# Machine-learning estimates

When a-In7As17Se76 is calculated with ML-r2SCAN+rVV10 (remark: a learned potential made the glass), the formation energy is -0.06 eV/atom.

We ran ML-r²SCAN on amorphous Ga82Ni8Hf10 (remark: a learned potential made the glass) and found that its formation energy is -0.07 eV/atom.

When amorphous Nb71Ti29 oxide is calculated with ML-r2SCAN+rVV10 (remark: a learned potential made the glass), the formation energy is -2.96 eV/atom.

When a-Si58B42 is calculated with ML-r²SCAN (remark: a learned potential made the glass), the formation energy is 0.21 eV/atom.

We ran ML-r2SCAN+rVV10 on amorphous 74SiO2·26CaO (remark: a learned potential made the glass) and found that its formation energy is -3.09 eV/atom.

When a-W74Y18N8 is calculated with ML-r²SCAN (remark: a learned potential made the glass), the formation energy is 0.29 eV/atom.

We ran ML-r2SCAN+rVV10 on a-Ge46Sb22S32 (remark: a learned potential made the glass) and found that its formation energy is -0.04 eV/atom.

When amorphous Zr53Fe37Si10 oxide is calculated with ML-r2SCAN+rVV10 (remark: a learned potential made the glass), the formation energy is -3.13 eV/atom.